Machine-learning estimates, not calculations

ML-predicted HSE06 predicts that the Fe_Si-Ge_Si pair in low quartz (SiO2) (remark: shallow levels aren't counted) has a location of ε(-1/-2) above the valence band edge of 7.75 eV.

ML-predicted HSE gives a Cu interstitial defect complexed with a vanadium interstitial defect in Ge (remark: shallow levels aren't counted) an E(+/0) - E_VBM of 0.6 eV.

ML-HSE06 gives a Ba_Hf substitution next to a Cd_Hf substitution in monoclinic HfO2 (space group P21/c) (remark: shallow levels aren't counted) a -1/-2 thermodynamic level (from VBM) of 1.16 eV.

ML-HSE06 predicts that As on the N site paired with Fe on the Al site in wurtzite AlN (space group P63mc) (remark: shallow levels aren't counted) has a transition level above valence band (+1/0) of 1.86 eV.

surrogate HSE06 gives one Ca atom in place of a host B atom adjacent to substitutional O on the N site in c-BN (remark: shallow levels aren't counted) a transition level for 0/-1 relative to the VBM of 5.62 eV.

ML-predicted HSE06 predicts that one P atom in place of a host Si atom and the Bi_C substitutional defect on neighbouring sites in 4H-SiC (remark: shallow levels aren't counted) has a (+2/0) level measured from the valence band maximum of 1.89 eV.

estimated HSE06 predicts that one Fe atom in an interstitial position adjacent to the N interstitial in diamond cubic Si (remark: shallow levels aren't counted) has a +1/0 level relative to the VBM of 0.55 eV.

ML-estimated HSE06 gives one Li atom in place of a host Hf atom in the first coordination shell of the H_i defect in HfZrO4 (space group Pc) (an ordered alloy) (remark: shallow levels aren't counted) a transition level for +1/0 relative to the VBM of 0.93 eV.

ML-HSE06 predicts that a Be_Sn substitution paired with an Y_Sn substitution in rutile SnO2 (remark: shallow levels aren't counted) has a thermodynamic +1/0 level above the valence band of 0.6 eV.

ML-predicted HSE06 predicts that substitutional Cl on the O sublattice paired with Hf substituting for Zr in monoclinic ZrO2 (remark: shallow levels aren't counted) has a +3/+1 charge-state transition energy above the VBM of 0.53 eV.

ML-estimated HSE06 gives Li on the Zn sublattice next to Se on the O sublattice in wurtzite ZnO (remark: shallow levels aren't counted) a +3/+1 level, VBM-referenced of 0.45 eV.

surrogate HSE06 gives a nearest-neighbor pair of a C_O substitution and a B_La substitution in hexagonal La2O3 (space group P-3m1) (remark: shallow levels aren't counted) a 0/-1 level, VBM-referenced of 3.42 eV.

ML-HSE06 predicts that Sr in place of one Ga atom beside Si substituting for Ga in wurtzite GaN (remark: shallow levels aren't counted) has a +1/0 level, VBM-referenced of 0.39 eV.

ML-HSE06 predicts that the F_P-V_In pair in zinc-blende InP (remark: shallow levels aren't counted) has a transition level above valence band (+1/0) of 0.23 eV.

estimated HSE06 gives La on Al's site next to interstitial Li in corundum (Al2O3) (remark: shallow levels aren't counted) a +1/-1 level, VBM-referenced of 7.39 eV.

ML-estimated HSE06 gives a complex of Be replacing a Si atom and Nb in place of one Si atom in β-Si3N4 (remark: shallow levels aren't counted) a 0/-1 level relative to the VBM of 0.74 eV.